{"compound": "Al0.25Ga0.75N/In0.25Al0.75N on GaN(0001)", "method": "ML-HSE06+SOC", "remark": "this method failed a lab check", "electron barrier from the first layer into the second [eV]": -0.22}